Properties predicted by machine learning for real and hypothetical materials (not simulated directly):

ML-r2SCAN+U run on monoclinic Ag2NiInF8 (space group P2/m) finished: energy of formation = -1.99 eV per atom
ML-HSE06 + SOC run on InxGa1−xAs (x = 0.5)/Al0.5625Ga0.4375As0.4375Sb0.5625 heterojunction grown on InP(001) (remark: this method failed a lab check) finished: electron barrier from the first layer into the second = 1.02 eV
ML-DFT (r2SCAN) run on tetragonal Si7P14RuPb (space group P41212) finished: hole mass = 1.53 m_e
ML-r2SCAN, over all directions run on CaBi2Te4 (space group R-3m) finished: mean electron mass = 0.237 electron masses
ML-DFT (r2SCAN) run on monoclinic Hf3N2O (space group C2/m) finished: plasma frequency = 4.32 eV
ML-r2SCAN+rVV10 with HSE06 band edges run on Pd(100) contact on hexagonal MoTe2(0001), lattice match 2 (remark: this method failed a lab check) finished: electron barrier = 0.56 eV
ML-DFT (r2SCAN) run on triclinic RbY2AgTe4 (space group P-1) (remark: without LO-TO splitting) finished: top optical phonon = 170 cm⁻¹
ML-r2SCAN+rVV10 run on NaMgAs(101)/Ti5Se4(110) (remark: this method failed a lab check) finished: work of separation = 0.70 J/m²